Estimates, from a fitted model

For each compound: ML-estimated thermal conductivity λ [W/(m K)]; ML-estimated elastic modulus E [GPa]
TaSnB | 24, 235
In2GeTe | 2.3, 48.8
Cr0.45Al0.55AsO3 | 3.8, 108
MnCuSe2 | 6.8, 39.4
Tl9BiS6 | 0.42, 26.7
Sr2La2Tl4S11 | 0.68, 48.3
Ni4Ti2SnO10 | 3.6, 215
BrN | 2.0, 11.1